Neural-network predictions for materials that may not exist.

When TcZn2B (Cmcm) is calculated with ML-r²SCAN, the modulus of elasticity in shear is 87 GPa.

When Sm6MgCoGe4S18 (P1) is calculated with ML-r²SCAN, the modulus of elasticity in shear is 28.4 GPa.

We ran ML-r²SCAN on TaIrP (Pnma) and found that its modulus of elasticity in shear is 94 GPa.

When Na3CuO6 (P1) is calculated with ML-r²SCAN, the modulus of elasticity in shear is 18.5 GPa.

We ran ML-r²SCAN on Nb9In2N8 (Pmma) and found that its modulus of elasticity in shear is 122 GPa.

We ran ML-r²SCAN on HgSc2O4 (Fd-3m) and found that its modulus of elasticity in shear is 44.3 GPa.

When C16H8O8Th (C2/c) is calculated with ML-r2SCAN+rVV10, the modulus of elasticity in shear is 10.7 GPa.

We ran ML-r²SCAN on MgCuPd4Au2 (P4/mmm) and found that its modulus of elasticity in shear is 44.7 GPa.

We ran ML-r²SCAN on Fe2Co6GeB (P-6) and found that its modulus of elasticity in shear is 78 GPa.

We ran ML-r²SCAN on Sr2Nb2Ir3O13 (Cmcm) and found that its modulus of elasticity in shear is 80 GPa.

When Sr2TaMoO6 (P2_1/c) is calculated with ML-r2SCAN+U, the modulus of elasticity in shear is 83 GPa.

We ran ML-r2SCAN+U on Bi17Mo3O34 (P1) and found that its modulus of elasticity in shear is 26.6 GPa.

We ran ML-r²SCAN on Pt2SbS6 (C2/m) and found that its modulus of elasticity in shear is 18.8 GPa.

We ran ML-r²SCAN on Ba3Sn9As2Ru3F43 (P-1) and found that its modulus of elasticity in shear is 14.4 GPa.

When Fe9Cu (R-3m) is calculated with ML-r²SCAN, the modulus of elasticity in shear is 63 GPa.

We ran ML-r²SCAN on OsBi (P6_3/mmc) and found that its modulus of elasticity in shear is 37.7 GPa.